A fitted model's guesses for materials that may not exist.

ML-r²SCAN run on a-Si0.52Ca0.24P0.18La0.06O1.82 (remark: a learned potential made the glass) finished: static dielectric constant = 6.94
ML-r²SCAN run on a-AlHfOxNy (Al:Hf = 73:27, O:N = 87:13) (remark: a learned potential made the glass) finished: static dielectric constant = 12.0
ML-r²SCAN run on a-Hf0.54Ta0.27Si0.19O2.135 (remark: a learned potential made the glass) finished: static dielectric constant = 14.5
ML-r²SCAN run on amorphous Si70Zr21B9 oxynitride with 54% N (remark: a learned potential made the glass) finished: static dielectric constant = 9.5
ML-r²SCAN run on a-Sc2O3 (remark: a learned potential made the glass) finished: static dielectric constant = 20.2
ML-r²SCAN run on a-B0.71P0.11Ge0.11Ca0.07O1.63 (remark: a learned potential made the glass) finished: static dielectric constant = 4.63
ML-r²SCAN run on a-Hf0.59Te0.24Ta0.17O2.085 (remark: a learned potential made the glass) finished: static dielectric constant = 18.1
ML-r²SCAN run on amorphous Si53Al19Mg18Zr10 oxynitride with 54% N (remark: a learned potential made the glass) finished: static dielectric constant = 10.1